ML estimates for real and hypothetical materials.

compound & symmetry & system & theory & mean electron mass [electron masses] \\
\hline
MnO6SbSr2 & I4/m, #87 & - & ML-r2SCAN meta-GGA & 1.01 \\
SrMgBiPF4 & P-1 & - & ML-r2SCAN+rVV10 & 0.46 \\
lithium orthotantalate & P6_3, #173 & - & ML-r2SCAN meta-GGA & 2.34 \\
Na2Nd2PaSe6 & C2/m & - & ML-r2SCAN+rVV10 & 1.47 \\
Mg2Sc2Si2S9 & P-1 & - & ML-r2SCAN+rVV10 & 1.57 \\
H10O4Se11 & P-1, #2 & - & ML-r2SCAN+rVV10 & 1.95 \\
BGd16O48Ti15 & P1, #1 & - & ML-r2SCAN+U & 9.6 \\
HfNiS3Se5Sn3 & Pbam, #55 & carriers: electrons & ML-HSE06 with spin-orbit coupling where it matters, over all directions & 0.53 \\
O6Sc3Tl & Pna2_1, #33 & carriers: electrons & ML-HSE06 with spin-orbit coupling where it matters, over all directions & 0.68 \\
orthorhombic silver aluminate & - & - & ML-r2SCAN meta-GGA & 0.41 \\
Al2AsInMgSe4 & P1, #1 & - & ML-r2SCAN+rVV10 & 0.239 \\
Cl6TcTl2 & P2_12_12, #18 & - & ML-r2SCAN+rVV10 & 5.6 \\
C14H28Cu2O20 & P-1, #2 & - & ML-r2SCAN+rVV10 & 16.7 \\
SrLaPSe & P4/mmm & - & ML-r2SCAN meta-GGA & 0.29 \\
CsPbSe4V & P2_12_12_1, #19 & - & ML-HSE06 with spin-orbit coupling where it matters, over all directions & 2.9 \\
Ge7O20Ti3 & Cmmm, #65 & - & ML-r2SCAN+U & 2.29 \\
CoCrNa2O6 & Cc, #9 & - & ML-r2SCAN+U & 16.8 \\
BaO3PdSr & C2/m, #12 & - & ML-r2SCAN meta-GGA & 0.47 \\
H16N12Te2 & Pc, #7 & - & ML-r2SCAN+rVV10 & 1.94 \\
CeGa2Na4O11Pt2 & Pmm2, #25 & - & ML-r2SCAN meta-GGA & 14.7 \\
MgSb2Se6 & P42/mnm & - & ML-HSE06 with spin-orbit coupling where it matters, over all directions & 0.220 \\
Li2InGaS4 & I-4 & - & ML-r2SCAN meta-GGA & 0.36 \\
MgO4Ti2 & Cmcm, #63 & - & ML-r2SCAN+U & 2.07 \\
Mo2OCl8 & C2/m & - & ML-r2SCAN+U & 4.0 \\